Machine-learning estimates, not calculations

cubic cerium(IV) oxide, Li at an interstitial site neighboring Cu at an interstitial site (Li_{i}–Cu_{i})
functional: surrogate HSE06
remark: shallow levels aren't counted
transition level above valence band (+3/+2): 1.65 eV

aluminium arsenide, vacancy-assisted diffusion of substitutional Se on As sites, charge state -2
functional: ML-estimated r2SCAN
migration barrier: 2.96 eV

wurtzite GaN (P63mc), Se on N's site next to interstitial H
functional: estimated HSE06
remark: shallow levels aren't counted
transition level below conduction band (+2/0): 1.05 eV

aluminium nitride, native N interstitial neighboring an Al vacancy defect (N_{i}–Vac_{Al})
functional: ML-estimated HSE06
binding energy (positive if they attract) (Fermi level at the valence band's top): 3.41 eV